Ta3LaN6 (P21/m, no. 11) was studied in ML-DFT (r2SCAN), where its hole mass equals 1.0 m_e.